Surrogate-model predictions

estimated r2SCAN+rVV10 gives the AlP(110) [F-43m]/ZnIn<sub>2</sub>Se<sub>4</sub>(100) [I-4] interface an interface separation energy of 0.7 J m-2.

estimated r2SCAN+rVV10 gives the CaMg<sub>2</sub>As<sub>2</sub>(0001) [P-3m1]/ZnS(10-10) [P6<sub>3</sub>mc] [4H polytype] interface an interface separation energy of 0.8 J m-2.

estimated r2SCAN+rVV10 gives the NbIr<sub>3</sub>(110) [Pm-3m]/Cu(111) [Fm-3m] interface an interface separation energy of 4 J m-2.

estimated r2SCAN+rVV10 predicts that the Pd<sub>2</sub>Ge(10-10) [P-62m]/LuTaO<sub>4</sub>(11-1) [P2/c] interface (remark: this method failed a lab check: work of separation) has an interface separation energy of 0.8 J m-2.

estimated r2SCAN+rVV10 gives the NbTe<sub>4</sub>(100) [P4/mcc]/Co<sub>2</sub>FeAl(110) [Fm-3m] interface an interface separation energy of 1.5 J m-2.

estimated r2SCAN+rVV10 predicts that the Ba<sub>3</sub>SnO(100) [Pm-3m]/CuSbS<sub>2</sub>(001) [Pnma] interface (remark: this method failed a lab check: work of separation) has an interface separation energy of 1.8 J m-2.

estimated r2SCAN+rVV10 predicts that R-3 Y6WO12(10-11) on R-3m KPrS2(0001) has an interface separation energy of 0.7 J m-2.

estimated r2SCAN+rVV10 predicts that the ThTe(111) [Pm-3m]/Cu<sub>3</sub>Au(110) [Pm-3m] interface has an interface separation energy of 3.3 J m-2.

estimated r2SCAN+rVV10 gives the LiTl(100) [Pm-3m]/Hf<sub>3</sub>Al<sub>3</sub>C<sub>5</sub>(0001) [P6<sub>3</sub>/mmc] interface an interface separation energy of 1.8 J m-2.

estimated r2SCAN+rVV10 gives the B-ended rhenium diboride-structured ReB<sub>2</sub>(0001)/Ni(001) interface (remark: this method has passed no lab check, and failed one on pairs that react) a work of interfacial separation per unit area of 4.5 J m-2.

estimated r2SCAN+rVV10 gives the Li<sub>2</sub>O(111) [Fm-3m]/K<sub>2</sub>HgO<sub>2</sub>(001) [I4/mmm] interface an interface separation energy of 0.4 J m-2.

estimated r2SCAN+rVV10 gives the NbN(10-10) [P-6m2]/SrF<sub>2</sub>(111) [Fm-3m] interface (remark: this method failed a lab check: work of separation) an interface separation energy of 0.5 J m-2.